Machine-learning estimates, not calculations

surrogate r²SCAN+rVV10 gives CaF₂(111) (Fm3̄m) on a Ba₂MgWO₆(111) (Fm3̄m) substrate a work of interfacial separation of 0.7 J m-2.
surrogate r²SCAN+rVV10 gives Ta₂Si(101) with a V(110) overlayer (remark: this method has passed no lab check, and failed one on pairs that react) a work of separation (WoS) of 4.9 J m-2.
surrogate r²SCAN+rVV10 predicts that Co(0001) on SrVO3(110) (cubic perovskite structure) (remark: this method has passed no lab check, and failed one on pairs that react) has a work of separation (WoS) of 1.5 J m-2.
surrogate r²SCAN+rVV10 gives P63/mmc Ho(10-10) on Fm-3m CaO(100) (remark: this method failed a lab check: work of separation) a work of interfacial separation of 1.1 J m-2.
surrogate r²SCAN+rVV10 predicts that Li₂SiO₃(100) with a CuZn(110) overlayer (remark: this method failed a lab check: a work of adhesion's change between two substrates) has a work of separation (WoS) of 0.5 J m-2.
surrogate r²SCAN+rVV10 gives layered boron nitride-structured BN(0001) with a Cu(111) overlayer (remark: this method failed its lab check) a work of separation (WoS) of 0.4 J m-2.
surrogate r²SCAN+rVV10 predicts that PtSi(011) (Pnma) on a SrMg₂N₂(101̄1) (P3̄m1) substrate (remark: this method failed a lab check: work of separation) has a work of interfacial separation of 2.1 J m-2.
surrogate r²SCAN+rVV10 predicts that RuAl(110) (Pm3̄m) on a CdSe(110) (F4̄3m) substrate (remark: this method failed a lab check: work of separation) has a work of interfacial separation of 1.8 J m-2.
surrogate r²SCAN+rVV10 predicts that CuCrO₂(11̄02) (R3̄m) on a ThCl₄(001) (I4₁/amd) substrate has a work of interfacial separation of 0.8 J m-2.
surrogate r²SCAN+rVV10 gives CrSb(101̄0) (P6₃/mmc) on a TaN(101̄0) (P6̄m2) substrate a work of interfacial separation of 1.9 J m-2.
surrogate r²SCAN+rVV10 gives TiTc(100) (Pm3̄m) on a LiO(101̄2) (P6₃/mmc) substrate (remark: this method failed a lab check: work of separation) a work of interfacial separation of 8 J m-2.
surrogate r²SCAN+rVV10 predicts that Pd(111) (Fm3̄m) on a RbLuO₂(0001) (R3̄m) substrate (remark: this method failed a lab check: work of separation) has a work of interfacial separation of 0.7 J m-2.